ML estimates for possibly hypothetical materials (not simulated directly).

Formula, Space group, Theory, Result
tetragonal Au4CrTe4, "I-42m, No. 121", ML-r2SCAN, plasma frequency ω_p 2.50 eV
RbMn5Te8, C2/m, ML-r2SCAN, plasma frequency ω_p 2.04 eV
orthorhombic ScFeCo2NiSn, "Cmcm, No. 63", ML-r2SCAN, plasma frequency ω_p 3.42 eV
monoclinic In6Ag2GeSe12, "C2/m, No. 12", ML-r2SCAN, plasma frequency ω_p 0.50 eV
cubic Sr3CaNi, "Pm-3m, No. 221", ML-r2SCAN, plasma frequency ω_p 2.86 eV
ScZnSn, P63/mmc, ML-r2SCAN, plasma frequency ω_p 2.53 eV
monoclinic HfFe2Pd8, "C2/m, No. 12", ML-r2SCAN, plasma frequency ω_p 3.25 eV
Cs5K4Er3Cd12Au, P2/c, ML-r2SCAN, plasma frequency ω_p 1.93 eV
orthorhombic Sc2FeRh5, "Pbam, No. 55", ML-r2SCAN, plasma frequency ω_p 3.74 eV
Zr12Ni2Ru5Au5, Ibca, ML-r2SCAN, plasma frequency ω_p 2.71 eV
tetragonal Nb5Fe4Pt, "P4/mmm, No. 123", ML-r2SCAN, plasma frequency ω_p 4.28 eV
Hf3Te2Si4, C2/m, ML-r2SCAN, plasma frequency ω_p 3.08 eV
Y4Bi2TeSe, P2/m, ML-r2SCAN+rVV10, plasma frequency ω_p 3.76 eV
triclinic InNi3GeIrC, "P1, No. 1", ML-r2SCAN, plasma frequency ω_p 2.53 eV
tetragonal Zr5Fe4Rh, "P4/mmm, No. 123", ML-r2SCAN, plasma frequency ω_p 3.59 eV
cubic Y8Ta2Mn5Pd, "P-43m, No. 215", ML-r2SCAN, plasma frequency ω_p 1.77 eV
cubic UPt4Ni, "F-43m, No. 216", ML-r2SCAN, plasma frequency ω_p 2.80 eV
tetragonal Ca4Zn5PPd11, "P4/mmm, No. 123", ML-r2SCAN, plasma frequency ω_p 3.70 eV
orthorhombic YNb9Bi7Au5, "Cmcm, No. 63", ML-r2SCAN, plasma frequency ω_p 2.46 eV
Hf4Au5Al, P4/mmm, ML-r2SCAN, plasma frequency ω_p 5.09 eV
trigonal TbAl2Ge2, "P-3m1, No. 164", "ML-r2SCAN+rVV10, from the Fermi surface", mean intraband plasma frequency 4.89 eV
ScPdPtBi2, P21/m, ML-r2SCAN+rVV10, plasma frequency ω_p 3.38 eV
monoclinic Zn7FeNi11Ge7, "Pm, No. 6", ML-r2SCAN, plasma frequency ω_p 3.32 eV
trigonal ordered Mg0.2Hg0.8Se, "P3m1, No. 156", ML-r2SCAN+rVV10, plasma frequency ω_p 0.57 eV
hexagonal V15CuC8, "P6_222, No. 180", ML-r2SCAN, plasma frequency ω_p 1.96 eV
orthorhombic TiRuSi3, "Cmcm, No. 63", ML-r2SCAN, plasma frequency ω_p 2.61 eV
cubic PdBiP, "P2_13, No. 198", ML-r2SCAN, plasma frequency ω_p 2.29 eV
tetragonal YTi2In4, "I4/mmm, No. 139", ML-r2SCAN, plasma frequency ω_p 2.60 eV
tetragonal Sr3Rh2, "P4/mbm, No. 127", ML-r2SCAN, plasma frequency ω_p 2.16 eV
Tb3FeNi2C3, Cccm, ML-r2SCAN, plasma frequency ω_p 2.04 eV
tetragonal HfPdPtAu, "I-4m2, No. 119", ML-r2SCAN, plasma frequency ω_p 4.83 eV
monoclinic IrCu2, "C2/m, No. 12", ML-r2SCAN, plasma frequency ω_p 4.49 eV